Properties predicted by machine learning for possibly hypothetical materials:

ML-DFT-r2SCAN predicts that ThPt<sub>2</sub>O<sub>6</sub> (C2/m) (remark: without LO-TO splitting) has a maximum zone-center phonon frequency (no LO-TO splitting) of 685 cm-1.

an ML model of a dielectric-dependent hybrid+SOC gives BaTi0.75Ge0.25O3/PbTiO3 on LSAT(001) (remark: this method failed a lab check) a valence band lineup (BaTi<sub>0.75</sub>Ge<sub>0.25</sub>O<sub>3</sub> measured from PbTiO<sub>3</sub>) of -1.1 eV.